Approximate values from a learned model for known or invented materials (not simulated directly).

Calculations on SrCuSn6 (P4/mmm, No. 123) with ML-r2SCAN yield a plasma frequency of 4.90 eV.